Approximate values: calculated results with some random noise added.

Within the approximate r²SCAN+rVV10 approximation, the unrelaxed work of separation W_sep for the tungsten disilicide (110)–ML MoSSe (S side down) interface takes the value 1.01 J/m².
The entry for V₃Ba/a-HfO₂ (remark: a learned potential made the glass) records the approximate r2SCAN unrelaxed work of separation as about 1.84 J/m².
The unrelaxed work of separation W_sep obtained with approximate r²SCAN+rVV10 for the Nb₂CS₂–ML MoSi₂N₄ interface is 0.1 J/m².
Question: For AlLu on amorphous SiO2 (remark: a learned potential made the glass), what is the unrelaxed work of separation in approximate r2SCAN? Answer: 2.6 J/m².
The approximate r²SCAN+rVV10 data give the unrelaxed work of separation W_sep for the 1T-TaS₂–ML tin disulfide interface as about 0.62 J/m².
For a system consisting of crystalline PtTa/a-HfSiO₄, with 2 O/nm² at the interface (remark: a learned potential made the glass), the approximate r2SCAN unrelaxed work of separation is 2.00 J/m².
The approximate r2SCAN prediction for the unrelaxed work of separation of V3Ni on amorphous SiO2 (remark: a learned potential made the glass) is 1.5 J/m².
The value we adopt for the approximate r²SCAN+rVV10 unrelaxed work of separation W_sep of the palladium(111)–ML h-BN interface is 0.3 J/m².
What does approximate r2SCAN give for the unrelaxed work of separation of largely disordered NiY on amorphous ZrO2 with 7 O/nm² between them (remark: a learned potential made the glass)? 3.9 J/m².
